Estimates, from a fitted model

For each compound: ML-estimated total thermal conductivity [W/(cm K)]; ML-estimated Youngs modulus [GPa]
RbY10C4F18 = 0.0239, 110
DyNbGe = 0.102, 140
Zn0.78Hg0.22Te = 0.0181, 56
Na8GeS6 = 0.0160, 36
SrSn2S4 = 0.0087, 50
Zn0.84Be0.04Mg0.0048Hg0.1152Se = 0.0186, 71
Cd0.41Mn0.59Te (#216) = 0.0184, 34
Ga5Sb3Se3 = 0.0381, 65